Crystal; Symmetry; Functional; Remark; Result
SrSnS₂; #166; ML-r2SCAN+rVV10; -; formation energy -1.43 eV per atom
Cs2Se5; C2/m; ML-HSEsol; -; formation energy -0.71 eV per atom
a-Y₀.₅₁Si₀.₄₉O₀.₈₉N₀.₅₇; -; ML-HSE; a learned potential made the glass; predicted bandgap energy with band tails included 4.19 eV
BaCoIO6; P312; ML-r²SCAN; -; m_e* 2.58 m_0